Estimated by a model fitted to DFT

crystal, case, functional, binding energy of the neutral pair [eV]
α-Al2O3, Ta at a site normally held by Al and one Na atom in an interstitial position side by side, estimated HSE06, 1.78